Rough figures, taken from calculations and perturbed at random.

The dopant energy at the interface relative to that in bulk GaN obtained with approximate r²SCAN for the Sn-for-Ga or Sn-for-In substitution at the heterointerface of In0.25Ga0.75N on (0001)-oriented GaN (2.85×10¹⁴ cm⁻²) is about -0.2 eV.
For F_i at the Al0.5Ga0.5As/GaAs(001) heterointerface (0.78×10¹⁴ cm⁻²), approximate r²SCAN gives the dopant energy at the interface relative to that in bulk Al0.5Ga0.5As as about 0.00 eV.
Result for Sb in place of N at the interface of Al0.25Ga0.75N on GaN(0001) (0.71×10¹⁴ per cm²), approximate r²SCAN level, dopant energy at the interface relative to that in bulk GaN: -0.1 eV.
For arsenic substituted for germanium or silicon at the interface of Si0.75Ge0.25 grown on Si(110) (1.19×10¹⁴ cm⁻²) (remark: the alloy is an ordered stand-in), the dopant segregation energy (interface minus Si bulk) expected from approximate r²SCAN is about 0.00 eV.
The approximate HSE06 data give the dopant energy at the interface relative to that in bulk In0.25Ga0.75As for the Zn-for-Ga or Zn-for-In substitution at the heterointerface of In0.25Ga0.75As on (001)-oriented GaAs (1.56×10¹⁴ cm⁻²) as about 0.07 eV.
For the dopant energy at the interface relative to that in bulk GaAs for the Be-for-Al or Be-for-Ga substitution at the heterointerface of AlAs on (001)-oriented GaAs (1.56×10¹⁴ cm⁻²), the approximate HSE06 value is about 0.05 eV.
Q: What is the approximate r²SCAN dopant energy at the interface relative to that in bulk In0.25Ga0.75As for Cu as an interstitial at the interface of In0.25Ga0.75As on GaAs(001) (0.78×10¹⁴ per cm²)? A: about 0.1 eV.
The approximate HSE06 data give the dopant energy at the interface relative to that in bulk GaSb for substitutional Zn on the Ga site at the InAs/GaSb(001) interface (1.33×10¹⁴ cm⁻²) as about 0.0 eV.
We consider P in place of N at the interface of AlN on GaN(0001) (0.71×10¹⁴ per cm²), for which the approximate r²SCAN dopant energy at the interface relative to that in bulk GaN is 0.00 eV.
